Surrogate-model predictions

At the surrogate r2SCAN+rVV10 level, P2₁3 OsSi (100) covered by P3̄m1 PtTe₂ (0001) (remark: this method failed a lab check: work of separation) shows a work of separation of 1.71 J/m².
According to surrogate r2SCAN+rVV10, P4̄2m AgIn₅Se₈ (001) covered by Im3̄m Cr (100) (remark: this method failed a lab check: work of separation) has a work of separation of 1.93 J/m².
At the surrogate r2SCAN+rVV10 level, C2/c Ta₆S (001) covered by Fm3̄m NiSi₂ (111) shows a work of separation of 3.84 J/m².
At the surrogate r2SCAN+rVV10 level, P6₃/mmc Mg (101̄0) covered by Pm3̄m ErMg (110) shows a work of separation of 1.77 J/m².
At the surrogate r2SCAN+rVV10 level, Fm3̄m BaO (100) covered by Cmcm TiSi₂ (010) (remark: this method failed a lab check: work of separation) shows a work of separation of 1.08 J/m².
According to surrogate r2SCAN+rVV10, P6₃/mmc GaS (0001) covered by P6₃/mmc VP (101̄0) (remark: this method failed a lab check: work of separation) has a work of separation of 0.24 J/m².
According to surrogate r2SCAN+rVV10, I4₁/amd TbPO₄ (110) covered by Fm3̄m HoAs (100) (remark: this method failed a lab check: work of separation) has a work of separation of 0.88 J/m².
At the surrogate r2SCAN+rVV10 level, F4̄3m YNiBi (110) covered by P6/mmm ZrB₂ (0001) (remark: this method failed a lab check: work of separation) shows a work of separation of 3.04 J/m².
According to surrogate r2SCAN+rVV10, P4/nmm WO₃ (001) covered by Pm3̄m NbIr₃ (110) (remark: this method failed a lab check: work of separation) has a work of separation of 1.53 J/m².
At the surrogate r2SCAN+rVV10 level, P6/mmm TaB₂ (101̄1) covered by P6₃/mmc NbSe₂ (0001) shows a work of separation of 0.93 J/m².
According to surrogate r2SCAN+rVV10, Fm3̄m MgS (100) covered by P6₃mc MoN (101̄0) (remark: this method failed a lab check: work of separation) has a work of separation of 1 J/m².
At the surrogate r2SCAN+rVV10 level, Fm3̄m AgBr (110) covered by Pm3̄m ScRh₃ (110) (remark: this method failed a lab check: work of separation) shows a work of separation of 2.04 J/m².